Estimated by a model fitted to DFT

When P63/mmc Zr(0001) on Pm-3m VIr3(111) is calculated with surrogate r2SCAN+rVV10, the work of separation is 5.41 J/m2.

When the Co2MnGe(110)/CoCr2O4(110) interface is calculated with surrogate r2SCAN+rVV10 (remark: this method failed a lab check: work of separation), the work of separation is 2.09 J/m2.

When Fm-3m Rh(110) on Fdd2 Sr3As4(010) is calculated with surrogate r2SCAN+rVV10 (remark: this method failed a lab check: work of separation), the work of separation is 2.68 J/m2.

When the Ni(111)/Au(100) interface is calculated with surrogate r2SCAN+rVV10, the work of separation is 3.26 J/m2.

When the Cd(0001)/Pd7Se4(110) interface is calculated with surrogate r2SCAN+rVV10, the work of separation is 1.93 J/m2.

When the VN(100)/CsS(101) interface is calculated with surrogate r2SCAN+rVV10 (remark: this method failed a lab check: work of separation), the work of separation is 0.53 J/m2.

When P4/mmm TaRu(110) on I4/mmm Gd2BiO2(103) is calculated with surrogate r2SCAN+rVV10, the work of separation is 2.58 J/m2.

We ran surrogate r2SCAN+rVV10 on the Co2MnSn(100)/Co2FeAl(110) interface and found that its work of separation is 4.42 J/m2.

We ran surrogate r2SCAN+rVV10 on the YCu5(0001)/CoGa3(111) interface and found that its work of separation is 2.75 J/m2.

We ran surrogate r2SCAN+rVV10 on the SrAg5(11-21)/rhombohedral Al2O3(0001) interface (remark: this method failed a lab check: work of separation) and found that its work of separation is 1.55 J/m2.

We ran surrogate r2SCAN+rVV10 on P-6m2 TaN(10-11) on I4/mmm TaNi2(110) and found that its work of separation is 4.8 J/m2.

We ran surrogate r2SCAN+rVV10 on I4/m Nb5Te4(100) on P4/mbm KAlF4(001) (remark: this method failed a lab check: work of separation) and found that its work of separation is 0.08 J/m2.

When Fm-3m Pb(111) on P-3m1 Hf2N2S(01-11) is calculated with surrogate r2SCAN+rVV10 (remark: this method failed a lab check: work of separation), the work of separation is 0.59 J/m2.

When Fm-3m Ir(110) on R-3m KErTe2(10-14) is calculated with surrogate r2SCAN+rVV10 (remark: this method failed a lab check: work of separation), the work of separation is 2 J/m2.

We ran surrogate r2SCAN+rVV10 on the Li(111)/LiCl(100) interface (remark: this method failed a lab check: work of separation) and found that its work of separation is 0.32 J/m2.

We ran surrogate r2SCAN+rVV10 on the AlB2(0001)/NiGe(001) interface and found that its work of separation is 2.45 J/m2.

When the CrO2(100)/RuO2(101) interface is calculated with surrogate r2SCAN+rVV10, the work of separation is 1.26 J/m2.

We ran surrogate r2SCAN+rVV10 on P63/mmc Pt2Si3(0001) on Pmn21 AgCd2GaS4(010) (remark: this method failed a lab check: work of separation) and found that its work of separation is 1.34 J/m2.

We ran surrogate r2SCAN+rVV10 on Fm-3m LaH2(111) on P-31m Li2ZrF6(10-10) (remark: this method failed a lab check: work of separation) and found that its work of separation is 0.42 J/m2.

We ran surrogate r2SCAN+rVV10 on P63/mmc Hf(10-10) on R-3m NaLuS2(0001) (remark: this method failed a lab check: work of separation) and found that its work of separation is 0.81 J/m2.

When Pnma Ir2Si(001) on Fm-3m InTe(110) is calculated with surrogate r2SCAN+rVV10, the work of separation is 2.06 J/m2.

We ran surrogate r2SCAN+rVV10 on Fm-3m Ir(111) on P63/mcm Ti5Si3(0001) and found that its work of separation is 5.76 J/m2.

We ran surrogate r2SCAN+rVV10 on the ZnAs(010)/LaRhO3(001) interface and found that its work of separation is 1.68 J/m2.

We ran surrogate r2SCAN+rVV10 on the V3Sn(100)/Sr3SiO(010) interface (remark: this method failed a lab check: work of separation) and found that its work of separation is 1.87 J/m2.